Crystal	Symmetry	Theory	IR intensity of the most intense mode [km/mol]
Ag5(BBr4)Br4	I-4	ML-DFT (r2SCAN)	771